Machine-learning estimates, not calculations

ML-HSE06 gives In on Hf's site next to Nb on Hf's site in monoclinic HfO2 [P21/c] (remark: shallow levels aren't counted) a transition level above valence band (0/-1) of 4.02 eV. ML-HSE06 gives a complex of a Be dopant on a Hf site and a Mo dopant on a Si site in hafnium silicate [#141] a binding energy (positive if they attract) (Be_Hf(-2) + Mo_Si(+1) → Be_Hf–Mo_Si(-1)) of 1.55 eV. surrogate HSE06 gives a complex of a Ti dopant on a Mo site and a Ti dopant on a Mo site in 2H-molybdenum disulfide [#194] (remark: shallow levels aren't counted) a transition level above valence band (-2/-3) of 1.26 eV. estimated HSE06 gives a complex of a Sb dopant on a Si site and F at an interstitial site in α-quartz silica a binding energy (positive if they attract) (Sb_Si(+1) + F_i(0) → Sb_Si–F_i(+1)) of 0.37 eV. estimated HSE06 gives diffusion of Si-site W via Si vacancies in 4H-silicon carbide (doubly negative) a migration barrier of 4.06 eV. ML-estimated HSE06 predicts that a complex of an Al dopant on a Si site and a Re dopant on a Si site in β-silicon nitride [#176] (remark: shallow levels aren't counted) has a transition level above valence band (0/-1) of 3.44 eV. surrogate HSE06 predicts that a complex of Cl at an interstitial site and Cl at an interstitial site in zinc-blende gallium arsenide has a binding energy (positive if they attract) (Cl_i(-1) + Cl_i(+1) → Cl_i–Cl_i(0)) of 1.16 eV. estimated HSE06 gives In on B's site next to Si on N's site in BN [F-43m] a binding energy (positive if they attract) (between neutral defects) of 0.31 eV. estimated HSE06 predicts that a complex of an Al dopant on a Ga site and a Se dopant on an O site in β-gallium oxide [#12] (remark: shallow levels aren't counted) has a transition level above valence band (+4/+2) of 0.73 eV. estimated HSE06 predicts that a complex of a Ba dopant on a Mg site and H at an interstitial site in rock-salt magnesium oxide has a binding energy (positive if they attract) (Fermi level at mid-gap) of 0.4 eV. surrogate HSE06 predicts that a complex of a substitutional As dopant and Cu at an interstitial site in c-silicon (remark: shallow levels aren't counted) has a transition level above valence band (+2/+1) of 0.57 eV. ML-predicted HSE06 predicts that As on O's site next to Hf on Al's site in theta-Al2O3 [C2/m] (remark: shallow levels aren't counted) has a transition level above valence band (+4/+3) of 0.52 eV. ML-estimated r2SCAN predicts that Cl migration by the interstitial mechanism in La2O3 [P-3m1] (hexagonal, charge +1) has a migration barrier of 1.15 eV. estimated HSE06 predicts that a complex of a Ge dopant on an Al site and Cr at an interstitial site in w-aluminum nitride (remark: shallow levels aren't counted) has a transition level above valence band (+4/+3) of 0.05 eV. ML-r2SCAN predicts that interstitial Fe diffusion in α-quartz germanium dioxide (singly positive) has a migration barrier of 0.15 eV. estimated r2SCAN predicts that Br migration by the interstitial mechanism in CdTe [F-43m] (zinc-blende, charge +1) has a migration barrier of 0.58 eV. surrogate HSE06 gives a complex of a Hf dopant on a Zn site and Cl at an interstitial site in wurtzite zinc oxide a binding energy (positive if they attract) (Hf_Zn(+2) + Cl_i(+1) + e⁻ → Hf_Zn–Cl_i(+2)) of -0.74 eV. ML-r2SCAN predicts that Ge migration by the interstitial mechanism in Cu2O [Pn-3m] (cuprite, charge +4) has a migration barrier of 0.89 eV. ML-HSE06 predicts that a complex of a Ta dopant on a Sc site and an O vacancy defect in cubic scandium oxide has a binding energy (positive if they attract) (Ta_Sc(0) + v_O(-1) → Ta_Sc–v_O(-1)) of 1.01 eV. estimated HSE06 predicts that N on Ga's site next to a vacancy of N in wurtzite GaN [P63mc] (remark: shallow levels aren't counted) has a transition level below conduction band (+1/0) of 1.23 eV. ML-predicted HSE06 gives Sr on Zr's site next to interstitial N in monoclinic ZrO2 [P21/c] (remark: shallow levels aren't counted) a transition level above valence band (+3/+1) of 0.8 eV. ML-r2SCAN gives diffusion of Ti-site Ga via Ti vacancies in rock-salt titanium carbide a migration barrier of 5.13 eV. surrogate HSE06 gives a complex of a Ba dopant on a Ca site and a La dopant on a Ca site in calcium fluoride [#225] a binding energy (positive if they attract) (Ba_Ca(0) + La_Ca(+1) → Ba_Ca–La_Ca(+1)) of 0.09 eV. ML-estimated HSE06 predicts that a complex of a substitutional Ge dopant and a substitutional Sr dopant in diamond (carbon) has a binding energy (positive if they attract) (Ge_C(0) + Sr_C(-2) → Ge_C–Sr_C(-2)) of -1.22 eV. ML-HSE06 gives a complex of a Nb dopant on a Ti site and a Sc dopant on a Ti site in anatase (titanium dioxide) a binding energy (positive if they attract) (Nb_Ti(+1) + Sc_Ti(-1) → Nb_Ti–Sc_Ti(0)) of 0.07 eV. estimated HSE06 gives a complex of a substitutional Al dopant and a substitutional Zn dopant in diamond-cubic germanium [#227] a binding energy (positive if they attract) (between neutral defects) of -0.13 eV. estimated HSE06 gives a complex of F at an interstitial site and a native O interstitial in c-indium oxide (remark: shallow levels aren't counted) a transition level below conduction band (0/-1) of 1.08 eV.